# Predictions of a model fitted to DFT

Compound & Functional & Remark & Zero-frequency dielectric constant \\
\hline
melt-quenched amorphous silicon boron oxynitride (B/(Si+B) = 0.26, N/(N+O) = 0.21) & ML-DFT-r2SCAN & a learned potential made the glass & 4.33 \\
amorphous Ti28Si28Ta23Ga21 oxide & ML-DFT-r2SCAN & a learned potential made the glass & 11.6 \\
melt-quenched amorphous Hf$_{0.96}$Al$_{0.04}$O$_{1.98}$ & ML-DFT-r2SCAN & a learned potential made the glass & 18.9 \\
melt-quenched amorphous As$_{0.6}$Se$_{0.32}$Ge$_{0.08}$ & ML-DFT-r2SCAN & a learned potential made the glass & 12.4 \\
melt-quenched amorphous Ta$_{0.7}$Bi$_{0.3}$O$_{2.2}$ & ML-DFT-r2SCAN & a learned potential made the glass & 22.9 \\
melt-quenched amorphous La$_{0.83}$Mg$_{0.17}$O$_{1.42}$ & ML-DFT-r2SCAN & a learned potential made the glass & 25.4 \\
amorphous Ge26As20S21Te33 & ML-DFT-r2SCAN & a learned potential made the glass & 16.2 \\
melt-quenched amorphous Zn$_{0.46}$Si$_{0.31}$B$_{0.23}$O$_{1.42}$ & ML-DFT-r2SCAN & a learned potential made the glass & 7.28 \\
melt-quenched amorphous Al$_{0.7}$Zr$_{0.17}$Si$_{0.07}$Hf$_{0.06}$O$_{1.65}$ & ML-DFT-r2SCAN & a learned potential made the glass & 11.1 \\
melt-quenched amorphous silicon magnesium oxynitride (Mg/(Si+Mg) = 0.27, N/(N+O) = 0.39) & ML-DFT-r2SCAN & a learned potential made the glass & 7.5 \\
amorphous Ti65In26W9 oxide & ML-DFT-r2SCAN & a learned potential made the glass & 24.9 \\
amorphous Te85La11Ti4 oxynitride with 19% N & ML-DFT-r2SCAN & a learned potential made the glass & 21.5 \\
amorphous Ca70Zr14Hf11B5 oxide & ML-DFT-r2SCAN & a learned potential made the glass & 15.2 \\
melt-quenched amorphous zirconium strontium scandium oxynitride (Sr/(Zr+Sr+Sc) = 0.18, Sc/(Zr+Sr+Sc) = 0.06, N/(N+O) = 0.5) & ML-DFT-r2SCAN & a learned potential made the glass & 24.5 \\
amorphous Ta70Te23C7 oxide & ML-DFT-r2SCAN & a learned potential made the glass & 18.9 \\
melt-quenched amorphous Hf$_{0.8}$Mg$_{0.1}$Ba$_{0.1}$O$_{1.8}$ & ML-DFT-r2SCAN & a learned potential made the glass & 17.5 \\
melt-quenched amorphous Al$_{0.82}$W$_{0.14}$Zr$_{0.04}$O$_{1.73}$ & ML-DFT-r2SCAN & a learned potential made the glass & 9.5 \\
melt-quenched amorphous silicon-nitrogen-hydrogen (29 at.% Si, 43 at.% N and 28 at.% H, 2.210 g/cc) & ML-DFT-r2SCAN & a learned potential made the glass & 5.82 \\
melt-quenched amorphous Zr$_{0.83}$Al$_{0.17}$O$_{1.92}$ & ML-DFT-r2SCAN & a learned potential made the glass & 21.6 \\
melt-quenched amorphous silicon niobium boron oxynitride (Nb/(Si+Nb+B) = 0.32, B/(Si+Nb+B) = 0.1, N/(N+O) = 0.06) & ML-DFT-r2SCAN & a learned potential made the glass & 7.22 \\
melt-quenched amorphous Al$_{0.88}$Ti$_{0.07}$Zr$_{0.05}$O$_{1.56}$ & ML-DFT-r2SCAN & a learned potential made the glass & 10.1 \\
melt-quenched amorphous Zn$_{0.46}$B$_{0.31}$Ti$_{0.23}$O$_{1.38}$ & ML-DFT-r2SCAN & a learned potential made the glass & 13.0 \\
melt-quenched amorphous Ta$_{0.34}$Mg$_{0.27}$Lu$_{0.24}$Hf$_{0.15}$O$_{1.78}$ & ML-DFT-r2SCAN & a learned potential made the glass & 16.4 \\
melt-quenched amorphous In$_{0.74}$Al$_{0.17}$Si$_{0.09}$O$_{1.55}$ & ML-DFT-r2SCAN & a learned potential made the glass & 13.8 \\